These calculated values have been blurred a little, so none is exact.

With approximate r²SCAN with HSE06 band edges, the barrier height ΦBn for Mo3Si on CdTe(001) (remark: this method failed a lab check: a barrier's change between two contacts on one III–V crystal; this method failed a lab check: a barrier's change between two nitrides or other such compounds on Si or Ge) is about 0.5 eV.
Note that the approximate HSE06 hybrid DFT energy of partitioning from InP into In₀.₅Al₀.₅As for Al- or In-site Mn at the In₀.₅Al₀.₅As-on-InP(001) interface (1.43×10¹⁴ per cm²) is -0.1 eV.
Next is the Al₀.₉₃₇₅Ga₀.₀₆₂₅As₀.₆₈₇₅P₀.₃₁₂₅–AlP heterointerface, (001) orientation, at the in-plane lattice constant of GaAs₀.₄₃₇₅P₀.₅₆₂₅, where approximate HSE06 + spin-orbit coupling puts the valence-band edge of Al₀.₉₃₇₅Ga₀.₀₆₂₅As₀.₆₈₇₅P₀.₃₁₂₅ above that of AlP at about 0.4 eV.
[approximate HSE06 hybrid DFT] The metastable (0/1-) thermodynamic transition level below the conduction band edge for substitutional tin complexed with an interstitial hydrogen atom in diamond-cubic germanium is 0.2 eV.
Result for the Al₀.₇₅Ga₀.₂₅As₀.₅₆₂₅Sb₀.₄₃₇₅–In₀.₄₃₇₅Al₀.₃₇₅Ga₀.₁₈₇₅As heterointerface, (001) orientation, at the in-plane lattice constant of InP, approximate HSE06 + spin-orbit coupling level, valence-band edge of Al₀.₇₅Ga₀.₂₅As₀.₅₆₂₅Sb₀.₄₃₇₅ above that of In₀.₄₃₇₅Al₀.₃₇₅Ga₀.₁₈₇₅As: about 0.06 eV.
What does approximate HSE06 hybrid DFT give for the Eb for neutral defects (positive = bound) of aluminum replacing hafnium complexed with silicon replacing hafnium in monoclinic hafnium(IV) oxide (P2₁/c)? about 1.32 eV.
Our approximate HSE06 hybrid DFT estimate of the metastable (1+/0) thermodynamic transition level below the conduction band edge for sodium replacing zinc complexed with an oxygen vacancy in wurtzite zinc monoxide (P6₃mc) is about 0.47 eV.
For a system consisting of the B-doped a-Ti₀.₅₀(Si,Ge)0.50/Si₀.₅Ge₀.₅ contact (sample 3, dopant on Ge site 3 in plane 4, with 3 Ge and 1 Si neighbors), the approximate r²SCAN (VASP, relaxed) ΔE_seg (bulk reference) is about -0.22 eV.
Approximate HSE06 + spin-orbit coupling puts the valence-band edge of MgS₀.₃₁₂₅Se₀.₆₈₇₅ above that of Zn₀.₁₈₇₅Cd₀.₈₁₂₅S for the MgS₀.₃₁₂₅Se₀.₆₈₇₅–Zn₀.₁₈₇₅Cd₀.₈₁₂₅S heterointerface, (001) orientation, at the in-plane lattice constant of Zn₀.₁₈₇₅Cd₀.₈₁₂₅S at about -0.07 eV.
For substitutional boron complexed with substitutional antimony in diamond cubic elemental silicon, the Eb for neutral defects (positive = bound) expected from approximate HSE06 hybrid DFT is 1.69 eV.
In the approximate HSE06 + spin-orbit coupling description of Si0.34375Ge0.5625Sn0.09375/Si0.5625Ge0.4375 on Ge(001), the conduction-band edge of Si₀.₅₆₂₅Ge₀.₄₃₇₅ above that of Si₀.₃₄₃₇₅Ge₀.₅₆₂₅Sn₀.₀₉₃₇₅ is about -0.38 eV.
